Estimates, from a fitted model

At room temperature the ML-estimated second-order elastic constant C33 of Mg0.99Mn0.01O2H2 is approximately 45.6 GPa.